Machine-learning estimates, not calculations

Within surrogate r²SCAN+rVV10, the Sc₅Si₃(101̄0)/Co₂FeAl(110) interface is found to have an ideal work of separation of 3.82 J m-2.
Im-3m Cs(110) on I4/mmm Ba4As2O(001) was studied in surrogate r²SCAN+rVV10 (remark: this method failed a lab check: work of separation), where its ideal work of separation equals 0.34 J m-2.